A machine-learned model estimated all of the following values to approximate the stated functional; they are not calculations or measurements. Some random noise has been added.

Result for the vacancy-dopant cluster BeIn2V in diamond cubic silicon, ML-HSE level, total binding energy (neutral cluster relative to all its separate neutral parts, positive if bound): 5.0 eV.
Next is the palladium-copper pair (Pd_Si–Cu_i) in Si, where ML-HSE puts the pairing energy (neutral defects, > 0 is attractive) at 2.08 eV.
Result for Be on Si's site next to vanadium on Si's site in diamond cubic Si (Fd-3m), ML-HSE level, binding energy (positive if they attract) (between neutral defects): about 1.6 eV.
In ML-HSE, the total vacancy-dopant binding energy associated with the dopant-decorated vacancy Zn2N2V in diamond-cubic Ge (Fd-3m) (remark: all defects neutral) is about 5.00 eV.
The ML-HSE result for the association energy for neutral pair from neutral constituents (energy released on pairing) of the complex formed by a Zr interstitial defect and Mn on a lattice site (Zr(i)–Mn(Si)) in Si (silicon) is 2.3 eV.
The value we adopt for the ML-HSE binding energy E_b for neutral defects (positive if bound) of a scandium interstitial neighboring a carbon interstitial in zinc-blende Si0.5Ge0.5 (modeled as an ordered alloy) is about 1.87 eV.
We consider La on Si's site next to Na on Si's site in zinc-blende SiGe (F-43m, an ordered alloy), for which the ML-HSE binding energy for neutral pair from neutral constituents (positive if bound) is 2.0 eV.
Going by ML-HSE, the E_bind (neutral pair from neutral constituents, energy released on pairing) for Cd_Ge–Ru_i in zinc-blende Si0.5Ge0.5 (alloy in an ordered configuration) should be 1.7 eV.
With ML-HSE, the E_b (isolated defects minus complex) for neutral pair from neutral constituents for Sc on Ge's site next to interstitial Ni in zinc-blende SiGe (F-43m, an ordered alloy) is 2.91 eV.
Q: What is the ML-HSE E_bind for neutral pair from neutral constituents (positive if bound) for the S_{Si}–F_{Si} center in diamond cubic silicon (No. 227)? A: 2.3 eV.
Within the ML-HSE approximation, the full dissociation energy (cost of separating the cluster into a vacancy and individual dopants, all neutral) for a vacancy decorated with one P and two Zn on adjacent substitutional sites in diamond-cubic Ge (Fd-3m) takes the value 3.6 eV.
Note that the ML-HSE binding energy (positive if they attract) (between neutral defects) for Br on Si's site next to Mn on Ge's site in zinc-blende SiGe (F-43m, an ordered alloy) is 2.1 eV.
The binding energy (positive if they attract) (between neutral defects) for Br_Si-Fe_Si in zinc-blende Si₀.₅Ge₀.₅ (alloy in an ordered configuration), according to ML-HSE, is about 1.7 eV.
The ML-HSE prediction for the cumulative binding energy of a complex of one vacancy and one As and three P on adjoining lattice sites in diamond-cubic germanium (remark: all defects neutral) is 6.1 eV.
In the case of B on Si's site next to Bi on Si's site in zinc-blende SiGe (F-43m, an ordered alloy), the binding energy Eb (positive = bound) for neutral pair from neutral constituents from ML-HSE is about 1.07 eV.
Result for the ZnV cluster in diamond cubic Si (Fd-3m) after capturing one Zr atom in an interstitial position, ML-HSE level, capture energy (drop in energy on adding one neutral interstitial to the neutral cluster): about 3.2 eV.
According to ML-HSE, the pair binding energy (positive = bound) for neutral pair from neutral constituents for Br on Ge's site next to interstitial Mn in zinc-blende SiGe (F-43m, an ordered alloy) equals 2.2 eV.
In the case of the N_i defect trapped by a vacant site bordered by three Al in substitutional positions in diamond cubic silicon (remark: all defects neutral), the interstitial-to-cluster binding energy from ML-HSE is 5.15 eV.
